Values estimated by a neural network for materials that may not exist (not calculations)

Crystal	Symmetry	System	Functional	Remark	Formation energy E_f of the defect with charge 0 for a Fermi level at the top of the valence band [eV]
La3Au3Bi4	I-43d	Ba on the Au site, under the most favorable growth conditions for the defect	ML-r²SCAN+rVV10 with HSE06 band edges	further charges may be stable	5.39
TeO2	Fdd2	Sc on the Te site, under the most favorable growth conditions for the defect	ML-r²SCAN with HSE06 band edges	further charges may be stable	2.55
Al2Se3	I41/amd	F on the Se site, under the most favorable growth conditions for the defect	ML-r²SCAN with HSE06 band edges	further charges may be stable	1.51
ZrO2	P21/c	Sb on the Zr site, under the most favorable growth conditions for the defect	ML-r²SCAN with HSE06 band edges	further charges may be stable	1.49
CdP2	C2/c	Si on the P site, under the most favorable growth conditions for the defect	ML-r²SCAN with HSE06 band edges	further charges may be stable	1.59
CdInSbTe	R3m	Li on the Cd site, under the most favorable growth conditions for the defect	ML-r²SCAN+rVV10 with HSE06 band edges	further charges may be stable	0.86
CsNaTe	P4/nmm	Au on the Cs site, under the most favorable growth conditions for the defect	ML-r²SCAN+rVV10 with HSE06 band edges	further charges may be stable	1.33
Sr2TiO4	I4/mmm	Li on the Sr site, under the most favorable growth conditions for the defect	ML-r²SCAN with HSE06 band edges	further charges may be stable	2.32
Si	Cmcm	P on Si's site, in the growth that favours it most	ML-r²SCAN with HSE06 band edges	further charges may be stable	0.74
CuScS2	P3m1	Mg on the Cu site, under the most favorable growth conditions for the defect	ML-r²SCAN with HSE06 band edges	further charges may be stable	1.83
K2LiInAs2	Cmce	Mg on the Li site, under the most favorable growth conditions for the defect	ML-r²SCAN+rVV10 with HSE06 band edges	further charges may be stable	0.76
Au4SiP8	I41/a	Ti on P's site, in the growth that favours it most	ML-r²SCAN with HSE06 band edges	further charges may be stable	2.36
Nb2GeTe4	P21/c	O on Te's site, in the growth that favours it most	ML-r²SCAN+rVV10 with HSE06 band edges	further charges may be stable	2.16
Al4SnGeTe8	P4/mnc	Te antisite on the Al site, under the most favorable growth conditions for the defect	ML-r²SCAN+rVV10 with HSE06 band edges	further charges may be stable	1.73
Be2GeSiP4	I-4	Al on the Be site, under the most favorable growth conditions for the defect	ML-r²SCAN with HSE06 band edges	further charges may be stable	0.90
IrGa2AsTe2	I-4m2	Ir vacancy, under the most favorable growth conditions for the defect	ML-r²SCAN+rVV10 with HSE06 band edges	further charges may be stable	1.28
LaAs2	P21/c	Sn on the As site, under the most favorable growth conditions for the defect	ML-r²SCAN+rVV10 with HSE06 band edges	further charges may be stable	1.23
LiBiS2	R-3m	Li vacancy, in the growth that favours it most	ML-r²SCAN with HSE06 band edges	further charges may be stable	0.89
SnO2	P21/c	interstitial O, in the growth that favours it most	ML-r²SCAN with HSE06 band edges	further charges may be stable	3.76
ZnTa2O6	Pbcn	N on the O site, under the most favorable growth conditions for the defect	ML-r²SCAN with HSE06 band edges	further charges may be stable	2.51
SrTiN2	P4/nmm	C on the N site, under the most favorable growth conditions for the defect	ML-r²SCAN with HSE06 band edges	further charges may be stable	1.81
ZnCd2Te3	Cmc21	Cd on Zn's site, in the growth that favours it most	ML-r²SCAN+rVV10 with HSE06 band edges	further charges may be stable	0.01
BaMgO2	Cmcm	N on the O site, under the most favorable growth conditions for the defect	ML-r²SCAN with HSE06 band edges	further charges may be stable	1.34
K2Na4Be2O5	P42/mnm	Ba on K's site, in the growth that favours it most	ML-r²SCAN with HSE06 band edges	further charges may be stable	1.57